ML-r2SCAN meta-GGA gives Mg$_{14}$MnZn (space group Amm2) an atomization energy per atom of 1.75 eV/atom.
ML-r2SCAN meta-GGA gives ScNi$_9$Sn$_2$ (space group P4/mmm) an average sound velocity of 3.40 km/s.
ML-r2SCAN meta-GGA gives Ag$_8$Ta$_6$O$_{27}$F (space group P1) a total magnetic moment per atom of 0.005 Bohr magnetons per atom.
ML-r2SCAN+rVV10 gives GeCuAl (space group P4/nmm) a resistivity–mean free path product along the best axis of 9.7 ×10⁻¹⁶ Ω m².